ML-DFT-r2SCAN predicts that the copper tungsten oxide Cu₂WO₄ (Pbcn, No. 60) (T/K = 300) has an isotopically pure κph of 1.65 W/mK. ML-r2SCAN+rVV10 with HSE06 band edges predicts that CdAs₂ (100) on a Ge (111) substrate has a valence band offset (CdAs₂ relative to Ge) of -0.75 eV.